Surrogate-model predictions

GaN(11−20) (wurtzite type)–Rh(001) interface by ML-r2SCAN+rVV10 (remark: this method failed its lab check) -> work of separation (WoS) 2.62 J/m²
P4/nmm PaAs2(001) on Cmc21 SrBi2Ta2O9(100) by ML-r2SCAN+rVV10 (remark: this method failed a lab check: work of separation) -> work of interfacial separation 2.3 J/m²
hexagonal YGa2(11-20) deposited on hexagonal Mo2GaC(0001) by ML-r2SCAN+rVV10 -> work of interfacial separation 3.9 J/m²
tetragonal Ir3Si(110) deposited on c-BN(110) by ML-r2SCAN+rVV10 (remark: this method failed a lab check: work of separation) -> work of interfacial separation 2.13 J/m²
hexagonal WC(10-11) deposited on cubic ZrB12(100) by ML-r2SCAN+rVV10 -> work of interfacial separation 4.59 J/m²
marcasite-type CuSe2(010) deposited on trigonal MgCl2(0001) by ML-r2SCAN+rVV10 (remark: this method failed a lab check: work of separation) -> work of interfacial separation 0.18 J/m²
Pm-3n V3Si(110) on I-43m Pd16S7(110) by ML-r2SCAN+rVV10 -> work of interfacial separation 4.64 J/m²
C15 NdPt2(110) deposited on cubic Gd2O3(110) by ML-r2SCAN+rVV10 (remark: this method failed a lab check: work of separation) -> work of interfacial separation 1.95 J/m²
P6/mmm BaAg5(11-21) on P63mc AlN(11-20) by ML-r2SCAN+rVV10 (remark: this method failed a lab check: work of separation) -> work of interfacial separation 1.2 J/m²
perovskite Ti3AlC(111) deposited on fluorite-type PtIn2(111) by ML-r2SCAN+rVV10 -> work of interfacial separation 2.53 J/m²
tetragonal PdHg(101) deposited on tetragonal Nb5Si3(100) by ML-r2SCAN+rVV10 -> work of interfacial separation 2.94 J/m²
P63/mmc Ti3Al(10-10) on I4/mcm Ni2B(110) by ML-r2SCAN+rVV10 -> work of interfacial separation 4.65 J/m²
P63/mmc Ta4AlC3(0001) on P63/mmc LaSeF(10-14) by ML-r2SCAN+rVV10 (remark: this method failed a lab check: work of separation) -> work of interfacial separation 1.65 J/m²
zircon-type HfSiO4(110) deposited on cubic InAs(100) by ML-r2SCAN+rVV10 -> work of interfacial separation 0.52 J/m²
Cmcm NiB(010) on Pm-3m SrMg(111) by ML-r2SCAN+rVV10 -> work of interfacial separation 2.22 J/m²
hexagonal AuSn(10-10) deposited on hexagonal LiPd(10-10) by ML-r2SCAN+rVV10 -> work of interfacial separation 2.35 J/m²